At the ML-HSE06 + spin-orbit coupling level, the GaAs<sub>0.0625</sub>Sb<sub>0.9375</sub>–InAs<sub>0.4375</sub>P<sub>0.5625</sub> heterointerface on a (110) In<sub>0.1875</sub>Al<sub>0.5625</sub>Ga<sub>0.25</sub>As substrate (remark: this method failed a lab check) shows a conduction-band offset (second layer minus the first layer) of -0.29 eV.

According to ML-HSE06 + spin-orbit coupling, InAs0.9375P0.0625/In0.6875Ga0.3125P on Si0.375Ge0.625(001) (remark: this method failed a lab check) has a conduction-band offset (second layer minus the first layer) of 0.56 eV.

According to ML-r2SCAN+U, TlCeMo<sub>2</sub>O<sub>8</sub> [P-3m1, trigonal] has a formation energy per atom of -2.33 eV per atom.

According to ML-r2SCAN+rVV10 with HSE06 band edges, a Bi(01-12) contact to 1L α-In<sub>2</sub>Se<sub>3</sub> (octahedral In down) (remark: this method failed a lab check) has an n-type Schottky barrier height of -0.43 eV.